The ML-estimated thermal conductivity κ of BiGeTe3 is 1.06 W/m·K (room temperature).

The ML-estimated thermal conductivity κ of CsAg₉Te₅ (space group R3̄c) is 0.154 W/m·K (room temperature).

The ML-estimated thermal conductivity κ of Re₃Se₄F is 1.21 W/m·K (room temperature).

The ML-estimated thermal conductivity κ of LaGe2 is 12.8 W/m·K (room temperature).